Estimates, from a fitted model

Each compound, then its ML-estimated low-frequency dielectric constant
Ca$_3$LaNb$_3$O$_{12}$: 34.1
Fe$_3$O$_6$Sb: 17.1
Ga$_{0.96}$B$_{0.04}$N: 10.1
Ba$_2$O$_6$PTb: 18.4
BCa$_3$Nb$_3$O$_{12}$: 26.9
AsO2F: 7.3
Mn$_{2.77}$In$_{0.1176}$Bi$_{0.0024}$O$_4$: 16.5
BaO$_4$Y$_2$: 18.0
Sr2ZnZr2O7: 26.7
CLi$_3$Na$_9$O$_8$: 8.6
O$_9$SeSn$_2$Sr$_2$: 11.5
DyNa$_3$Nb$_4$O$_{15}$Sn: 28.9
GaO$_2$Zn: 8.7
Ba$_2$GdO$_6$Ta (space group I4/m): 37.6
H$_7$KTb$_2$: 11.0
Zn2GeAs2O7: 9.1
Y$_{0.91}$VBi$_{0.09}$O$_4$: 12.3
Cu$_3$Fe$_4$O$_7$Se$_3$V: 15.9
CuMnO$_6$Y$_2$: 16.6
Rb2MgP2WO10: 8.9
B$_2$ClCu$_2$O$_6$Yb: 8.4
K$_3$LaMo$_3$O$_{12}$: 8.4
GdTiNbO6: 31.4
FeO$_{29}$Sn$_3$Ti$_{11}$: 44.4